At the ML-DFT-r2SCAN level, Ca₆Dy₃Y₁₀Cu₆Ir₉ (space group #160) shows a resistivity at 300 K of 62 μΩ cm.